Calculated results with some random noise added

Within approximate hybrid DFT (HSE06), Mo diffusing interstitially in 4H-carborundum (space group P63mc) (neutral charge state) (remark: The lowest form's or the saddle's largest moves, in the smaller cell and then in HSE06, add up to over 0.8 Å, so HSE06's value is less sure; If the spin changes on the way, to 2 unpaired electrons, the barrier in r2SCAN could be as low as 3.34 eV) is found to have a migration barrier in the (0 0 1) plane of 3.56 eV.

Ta migration by the vacancy mechanism in ZrO2 (space group P21/c) (monoclinic, on Zr's site, paired with a vacancy of Zr, charge -3) was studied in approximate DFT (r2SCAN), where its migration energy barrier along the [0 0 1] direction equals 4.15 eV.

V_La-H_i in A-lanthanum sesquioxide was studied in approximate hybrid DFT (HSE06), where its charge-state transition level (2-/4-) referenced to the VBM equals 3.58 eV.

Within approximate DFT (r2SCAN), W migration by the vacancy mechanism in Ti (space group P63/mmc) (hcp, on Ti's site, paired with a vacancy of Ti) is found to have a migration barrier in the (0 0 1) plane of 0.96 eV.

Within approximate hybrid DFT (HSE06), Cl on Se's site next to O on Se's site in 2H-WSe2 (space group P63/mmc) is found to have a charge-state transition level (1+/0) referenced to the VBM of 0.99 eV.

Zr on Y's site next to interstitial H in cubic Y2O3 (space group Ia-3) was studied in approximate hybrid DFT (HSE06), where its E_b (positive = bound) for Fermi energy at mid-gap equals -0.66 eV.

Within approximate hybrid DFT (HSE06), Ge_Si-Si_i in diamond cubic elemental silicon (space group Fd-3m) is found to have an E_b (positive = bound) for Ge_Si× + Si_i•• ⇌ (Ge_Si–Si_i)•• of -0.26 eV.

Be diffusing interstitially in hexagonal boron nitride (space group P63/mmc) (2+ charge state) was studied in approximate DFT (r2SCAN), where its migration barrier in the (0 0 1) plane equals 0.14 eV.

Zn_Sn-Zn_Sn in tetragonal rutile tin(IV) oxide was studied in approximate hybrid DFT (HSE06) (remark: the host may rearrange around Zn_Sn–Zn_Sn(-1)), where its E_b (positive = bound) for Zn_Sn′ + Zn_Sn× ⇌ (Zn_Sn–Zn_Sn)′ equals 1.54 eV.

In-vacancy-assisted migration of In-site Sn in bixbyite diindium trioxide (space group Ia-3) (2- charge state) was studied in approximate DFT (r2SCAN), where its migration barrier in all three dimensions equals 2.77 eV.

F_O-Na_Sr in tetragonal strontium titanium trioxide was studied in approximate hybrid DFT (HSE06) (remark: sensitive to the host's soft mode; the perfect host can distort, which the reference lacks), where its E_b (positive = bound) for neutral defects equals 3.59 eV.

P on Si's site next to a vacancy of Zr in ZrSiO4 (space group I41/amd) was studied in approximate hybrid DFT (HSE06) (remark: P_Si–v_Zr can rearrange into a lower defect; some electrons of P_Si(-3) may be the host's own; v_Zr(-4) may not be converged), where its E_b (positive = bound) for Fermi level at the host's own trapped electron's level equals -0.42 eV.

Within approximate hybrid DFT (HSE06), Mg_Ga-S_O in β-gallium sesquioxide (space group C2/m) (remark: Mg_Ga–S_O(+5) has rearranged away from the named sites; Mg_Ga–S_O(+5) may not be converged) is found to have a charge-state transition level (5+/3+) referenced to the VBM of 1.08 eV.

Within approximate hybrid DFT (HSE06), V_O-V_O in cubic scandium sesquioxide is found to have an E_b (positive = bound) for Fermi energy at mid-gap of -1.07 eV.

Within approximate hybrid DFT (HSE06), Mg_Al-Mg_Al in wurtzite aluminium nitride (space group P63mc) is found to have an E_b (positive = bound) for Mg_Al′ + Mg_Al′ ⇌ (Mg_Al–Mg_Al)′′ of -0.62 eV.

Within approximate DFT (r2SCAN), As-vacancy-assisted migration of As-site Sb in zinc blende aluminium arsenide (space group F-43m) (1+ charge state) (remark: The lowest form's or the saddle's largest moves, in the smaller cell and then in HSE06, add up to over 0.8 Å, so HSE06's value is less sure) is found to have a migration barrier in all three dimensions of 2.48 eV.

O_C-V_C in cubic diamond (carbon) was studied in approximate hybrid DFT (HSE06), where its E_b (positive = bound) for neutral defects equals 5.03 eV.

In_Hf-S_O in baddeleyite-type hafnium(IV) oxide was studied in approximate hybrid DFT (HSE06) (remark: In_Hf–S_O(+5) can rearrange into a lower defect; In_Hf–S_O(+5) may not be converged; a level of In_Hf–S_O may be missing), where its charge-state transition level (5+/3+) referenced to the VBM equals 1.4 eV.

Within approximate DFT (r2SCAN), Ga-vacancy-assisted migration of Ga-site Ca in zinc blende gallium monoarsenide (space group F-43m) (4- charge state) (remark: The guest and the vacancy have formal charges of one sign, so they may repel, and be kept together only by the definition; The r2SCAN search in 216 sites also met a path whose top is at only about 1.9 eV; The lowest form's or the saddle's largest moves, in the smaller cell and then in HSE06, add up to over 0.8 Å, so HSE06's value is less sure) is found to have a migration barrier in all three dimensions of 1.83 eV.

Within approximate hybrid DFT (HSE06), As on N's site next to interstitial N in wurtzite GaN (space group P63mc) is found to have an E_b (positive = bound) for As_N× + N_i• ⇌ (As_N–N_i)• of -0.39 eV.

A vacancy of Si next to interstitial F in zinc-blende SiGe (space group F-43m) (an ordered alloy) was studied in approximate hybrid DFT (HSE06) (remark: v_Si–F_i(-2) can rearrange into a lower defect; F_i can rearrange into a lower defect), where its E_b (positive = bound) for Fermi energy at the conduction band edge equals 0.61 eV.

Mg_Zn-V_Ga in indium gallium zinc oxide (InGaZnO4) (space group P2/m) (ordered alloy structure) was studied in approximate hybrid DFT (HSE06) (remark: v_Ga can rearrange into a lower defect), where its E_b (positive = bound) for Mg_Zn× + V_Ga′′′ ⇌ (Mg_Zn–V_Ga)′′′ equals -0.29 eV.

Within approximate hybrid DFT (HSE06), N on O's site next to N on O's site in Si2N2O (space group Cmc21) is found to have an E_b (positive = bound) for neutral defects of 0 eV.

Within approximate hybrid DFT (HSE06), As_Ge-V_Ge in diamond-cubic germanium is found to have an E_b (positive = bound) for As_Ge• + V_Ge′′ ⇌ (As_Ge–V_Ge)′ of 1.06 eV.